Estimated by a model fitted to DFT

{"compound": "P63/mmc BaAgSb(10-10) on Fm-3m Cs2SnCl6(110)", "method": "ML-estimated r2SCAN+rVV10", "work of separation [J/m²]": 0.89}
{"compound": "monoclinic ZrSe3(101)/orthorhombic GeS(100) junction", "method": "ML-estimated r2SCAN+rVV10", "work of separation [J/m²]": 0.3}
{"compound": "orthorhombic Te2SO7(010)/cubic HfPdSn(100) junction", "method": "ML-estimated r2SCAN+rVV10", "work of separation [J/m²]": 0.94}
{"compound": "hexagonal Co(10-11)/orthorhombic Ir3Si4(100) junction", "method": "ML-estimated r2SCAN+rVV10", "work of separation [J/m²]": 3.83}
{"compound": "anti-ThCr2Si2-type Gd2BiO2(001)/rock-salt PaAs(100) junction", "method": "ML-estimated r2SCAN+rVV10", "work of separation [J/m²]": 2.44}
{"compound": "InSe(0001) (P-6m2)/cuprite Cu2O(111) junction", "method": "ML-estimated r2SCAN+rVV10", "work of separation [J/m²]": 0.59}
{"compound": "orthorhombic ZrPtGe(001)/fcc Au(110) junction", "method": "ML-estimated r2SCAN+rVV10", "work of separation [J/m²]": 2.81}
{"compound": "cubic RuSi(100)/orthorhombic Ba2ZnAs2(010) junction", "method": "ML-estimated r2SCAN+rVV10", "work of separation [J/m²]": 1.81}
{"compound": "tetragonal NbAs(001)/tetragonal CoGa3(001) junction", "method": "ML-estimated r2SCAN+rVV10", "work of separation [J/m²]": 3.74}
{"compound": "Fm-3m Ni(100) on P-3m1 TiSe2(0001)", "method": "ML-estimated r2SCAN+rVV10", "work of separation [J/m²]": 1.79}
{"compound": "monoclinic Te2O5(001)/orthorhombic BaI2(101) junction", "method": "ML-estimated r2SCAN+rVV10", "work of separation [J/m²]": 0.59}
{"compound": "half-Heusler TaRuSb(100)/cubic CoO(100) junction", "method": "ML-estimated r2SCAN+rVV10", "work of separation [J/m²]": 1.63}
{"compound": "V(110)/baddeleyite-type HfO2(111) interface", "method": "ML-estimated r2SCAN+rVV10", "remark": "this method failed a lab check: a work of adhesion's change between two substrates", "work of separation [J/m²]": 2.44}
{"compound": "hexagonal Co(10-11)/rhombohedral RbLaSe2(10-14) junction", "method": "ML-estimated r2SCAN+rVV10", "remark": "this method failed a lab check: work of separation", "work of separation [J/m²]": 1.28}
{"compound": "hexagonal FeSn(10-10)/CaCu5-type ThIr5(11-21) junction", "method": "ML-estimated r2SCAN+rVV10", "work of separation [J/m²]": 3.8}
{"compound": "monoclinic NbSe3(001)/cubic Ti2C(110) junction", "method": "ML-estimated r2SCAN+rVV10", "work of separation [J/m²]": 3.68}